Machine-learning estimates, not calculations

{"compound": "Fd-3m YIr2(110) on P-3m1 CaMg2As2(0001)", "method": "ML-estimated r2SCAN+rVV10", "remark": "this method failed a lab check: work of separation", "ideal work of separation (W_sep) [J/m^2]": 2.3}
{"compound": "tetragonal MgF₂(100) with a cubic TaC(100) overlayer", "method": "ML-estimated r2SCAN+rVV10", "remark": "this method failed a lab check: work of separation", "ideal work of separation (W_sep) [J/m^2]": 0.53}
{"compound": "Pm-3m TiIr3(100) on Cmm2 V2MoO8(010)", "method": "ML-estimated r2SCAN+rVV10", "remark": "this method failed a lab check: work of separation", "ideal work of separation (W_sep) [J/m^2]": 3.76}
{"compound": "α-Pt₂Si(101) with a rhombohedral Ni₃C(112̄3) overlayer", "method": "ML-estimated r2SCAN+rVV10", "ideal work of separation (W_sep) [J/m^2]": 3.03}
{"compound": "tetragonal CuGaS₂(101) with a cubic SrCl₂(111) overlayer", "method": "ML-estimated r2SCAN+rVV10", "ideal work of separation (W_sep) [J/m^2]": 0.29}
{"compound": "orthorhombic Rb₂PtS₂(011) with a β-W(111) overlayer", "method": "ML-estimated r2SCAN+rVV10", "remark": "this method failed a lab check: work of separation", "ideal work of separation (W_sep) [J/m^2]": 1.53}
{"compound": "CuAu(101) on GaN(10−10) (wurtzite structure)", "method": "ML-estimated r2SCAN+rVV10", "remark": "this method failed its lab check", "separation work [J/m^2]": 1.62}
{"compound": "rhombohedral Ni₃S₂(011̄2) with a C15 MgCu₂(110) overlayer", "method": "ML-estimated r2SCAN+rVV10", "ideal work of separation (W_sep) [J/m^2]": 3}